ML-DFT-r2SCAN gives the (001) surface plane of VW₄Mo₂ [#38] an adsorption energy of H by r2SCAN of -0.96 eV. ML-r2SCAN+rVV10 predicts that bilayer NaTaCl6 (remark: this method failed a lab check) has a work of separation of 0.217 J/m². an ML model of a learned potential predicts that melt-quenched amorphous Si-Y-La-O-N (cation ratio Si:Y:La = 48:36:16, N/(N+O) = 0.38) has a density of 4.45 g/cm³. ML-r2SCAN+rVV10 predicts that the (010) surface of Ba(H2SO4)2(HSO4)2 [P21/c] (from the bulk band edges) has an ionization energy of 8.52 eV.